Estimated by a model fitted to DFT

Compound	Theory	Remark	Work of separation [J/m²]
LiPb(11-20) [R-3m] on a MgI2(0001) [P-3m1] substrate	estimated r²SCAN+rVV10	this method failed a lab check: work of separation	0.21
Ta3Al2C(100) [P4_132] on a BaBr2(100) [Pnma] substrate	estimated r²SCAN+rVV10	this method failed a lab check: work of separation	0.88
CaZrO3(010) [Pnma] on a GaAs(110) [F-43m] substrate	estimated r²SCAN+rVV10	-	0.93
Pm-3m MgPd(110) on Cmcm Pd3Te2(010)	estimated r²SCAN+rVV10	-	1.96
Ta2Se(001) [P4/nmm] on a SiO2(100) [P4_12_12] substrate	estimated r²SCAN+rVV10	this method failed a lab check: work of separation	0.9
Pm-3m YPt3(100) on P4/mbm V3B2(110)	estimated r²SCAN+rVV10	-	5.56
VB2(10-11) [P6/mmm] on a ScAlN2(100) [Pmc2_1] [wurtzite (11-20)] substrate	estimated r²SCAN+rVV10	this method failed a lab check: work of separation	1.82
La(111) on WSi2(001) (molybdenum disilicide structure)	estimated r²SCAN+rVV10	this method has passed no lab check, and failed one on pairs that react	3.44
WSe2(0001) [P6_3/mmc] on a NaCl(100) [Fm-3m] substrate	estimated r²SCAN+rVV10	-	0.25
RuAl2(001) [Fddd] on a LaCuOSe(101) [P4/nmm] substrate	estimated r²SCAN+rVV10	-	1.55
TiN(001) on MoO2(−101) (tugarinovite structure)	estimated r²SCAN+rVV10	this method has passed no lab check, and failed one on pairs that react	2.02
CuAl(11-2) [C2/m] on a Na3OCl(110) [Pm-3m] substrate	estimated r²SCAN+rVV10	this method failed a lab check: work of separation	1.14
NdOCl(001) [P4/nmm] on a RbLuS2(10-11) [R-3m] substrate	estimated r²SCAN+rVV10	-	0.26
K2PtCl6(100) [Fm-3m] on a SiO2(100) [I-42d] substrate	estimated r²SCAN+rVV10	-	0.61
P21/c Co2Al9(001) on Fm-3m KCl(100)	estimated r²SCAN+rVV10	this method failed a lab check: work of separation	0.43
CuS2(100) [Pa-3] on a BN(100) [F-43m] substrate	estimated r²SCAN+rVV10	this method failed a lab check: work of separation	1.32